Task: estimate the ML-HSE06 result for a V$_{\mathrm{Na}}$ center in CsNaCuAs (P2$_1$/m) (remark: further charges may be stable).
Answer: ε(-1/0) − E$_v$ 0.13 eV

Q: What does ML-DD-RSH-CAM give for a F$_{\mathrm{S}}$ center in ScPSe$_3$S (P$\bar{1}$) (remark: further charges may be stable)?
A: The ε(-1/0) − E$_v$ is 1.23 eV.

Task: estimate the ML-HSE06 result for a Pb$_{\mathrm{Bi}}$ center in La$_3$Au$_3$Bi$_4$ (I$\bar{4}$3d) (remark: further charges may be stable).
Answer: ε(-1/0) − E$_v$ 0.01 eV

Task: estimate the ML-r2SCAN+rVV10 with HSE06 band edges result for a P$_{\mathrm{S}}$ center in Ag$_2$Al$_2$Te$_3$S (C2) (remark: further charges may be stable).
Answer: ε(-1/0) − E$_v$ 0.61 eV

Task: estimate the ML-HSE06 result for a N$_{\mathrm{P}}$ center in Sr$_3$P$_4$ (Fdd2) (remark: further charges may be stable).
Answer: ε(-1/0) − E$_v$ 1.47 eV

Task: estimate the ML-DD-RSH-CAM result for a V$_{\mathrm{Ge}}$ center in Sr$_2$GeS$_4$ (P2$_1$) (remark: further charges may be stable).
Answer: ε(-1/0) − E$_v$ 2.81 eV

Q: What does ML-HSE06 give for a Li$_{\mathrm{Hg}}$ center in Cu$_2$HgSiTe$_4$ (I$\bar{4}$2m) (remark: further charges may be stable)?
A: The ε(-1/0) − E$_v$ is 0.03 eV.

Q: What does ML-DD-RSH-CAM give for W on Ta's site in YTaO4 (C2/c) (remark: further charges may be stable)?
A: The ε(-1/0) − E$_v$ is 5.10 eV.

Q: What does ML-r2SCAN with HSE06 band edges give for a Se$_{\mathrm{Br}}$ center in SrSbO$_2$Br (Cmcm) (remark: further charges may be stable)?
A: The ε(-1/0) − E$_v$ is 1.10 eV.

Task: estimate the ML-r2SCAN+rVV10 with HSE06 band edges result for Cr on Ga's site in In7GaP8 (F-43m) (remark: further charges may be stable).
Answer: ε(-1/0) − E$_v$ 0.92 eV

Task: estimate the ML-r2SCAN with HSE06 band edges result for a Mg$_{\mathrm{In}}$ center in InAl$_2$P$_3$ (Cc) (remark: further charges may be stable).
Answer: ε(-1/0) − E$_v$ 0.08 eV

Q: What does ML-HSE06 give for a N$_{\mathrm{S}}$ center in CaLaGa$_3$S$_7$ (P2$_1$) (remark: further charges may be stable)?
A: The ε(-1/0) − E$_v$ is 0.46 eV.

Task: estimate the ML-HSE06 result for a Cr$_{\mathrm{Mn}}$ center in spinel MnV$_2$O$_4$ (remark: further charges may be stable).
Answer: ε(-1/0) − E$_v$ 2.39 eV

Task: estimate the ML-HSE06 result for a N$_{\mathrm{O}}$ center in Ba$_2$GeO$_4$ (P2$_1$/c) (remark: further charges may be stable).
Answer: ε(-1/0) − E$_v$ 2.72 eV

Task: estimate the ML-r2SCAN+rVV10 with HSE06 band edges result for a Pt$_{\mathrm{Si}}$ center in Ag$_2$CdSiTe$_2$Se$_2$ (C2) (remark: further charges may be stable).
Answer: ε(-1/0) − E$_v$ 0.82 eV

Task: estimate the ML-HSE06 result for an O$_{\mathrm{Se}}$ center in LiCoSe$_2$ (P$\bar{1}$) (remark: further charges may be stable).
Answer: ε(-1/0) − E$_v$ 1.00 eV

Q: What does ML-r2SCAN with HSE06 band edges give for Mg on Dy's site in DyBi2O4Br (P4/mmm) (remark: further charges may be stable; 4f levels left out)?
A: The ε(-1/0) − E$_v$ is 0.31 eV.

Q: What does ML-r2SCAN with HSE06 band edges give for Mo vacancy in Cu6Mo3SO18 (I-42m) (remark: further charges may be stable)?
A: The ε(-1/0) − E$_v$ is 1.54 eV.

Task: estimate the ML-DD-RSH-CAM result for a F$_{\mathrm{S}}$ center in MnGa$_2$Se$_3$S (P1) (remark: further charges may be stable).
Answer: ε(-1/0) − E$_v$ 2.19 eV

Task: estimate the ML-DD-RSH-CAM result for an O$_{\mathrm{C}}$ center in Lu$_4$CO$_4$ (Cmc2$_1$) (remark: further charges may be stable).
Answer: ε(-1/0) − E$_v$ 2.82 eV

Task: estimate the ML-r2SCAN with HSE06 band edges result for an O$_{\mathrm{F}}$ center in GeNiF$_6$ (R$\bar{3}$m) (remark: further charges may be stable).
Answer: ε(-1/0) − E$_v$ 3.77 eV

Q: What does ML-HSE06 give for a K$_{\mathrm{Be}}$ center in ZnBe$_3$Te$_4$ (P$\bar{4}$3m) (remark: further charges may be stable)?
A: The ε(-1/0) − E$_v$ is 0.29 eV.

Q: What does ML-r2SCAN with HSE06 band edges give for a K$_{\mathrm{Mg}}$ center in Mg$_2$ZnMoO$_6$ (Fm$\bar{3}$m) (remark: further charges may be stable)?
A: The ε(-1/0) − E$_v$ is 0.92 eV.

Task: estimate the ML-HSE06 result for a B$_{\mathrm{Si}}$ center in Cs$_2$SiO$_2$(OH)$_2$·4H$_2$O (P$\bar{1}$) (remark: further charges may be stable).
Answer: ε(-1/0) − E$_v$ 1.67 eV